Estimated by a model fitted to DFT

TaO$_2$(101) (P4$_2$/mnm)/Ni(100) (Fm$\bar{3}$m) by ML-predicted r2SCAN+rVV10 => ideal work of separation (W$_{sep}$) 3.3 J/m^2